Neural-network predictions for real and hypothetical materials (not calculations).

Q: What does ML-DFT (r2SCAN) give for HgLuRbTe3 [Cmcm]?
A: The bulk modulus B is 20.5 GPa.